Machine-learning estimates for possibly hypothetical materials:

Ge25Sb22Te33S20 glass (at.%) was studied in ML-r2SCAN+rVV10 (remark: a learned potential made the glass), where its average number of nearest neighbors per atom equals 2.8. amorphous As42Sb51Se7 was studied in ML-r2SCAN+rVV10 (remark: a learned potential made the glass), where its average number of nearest neighbors per atom equals 3.0.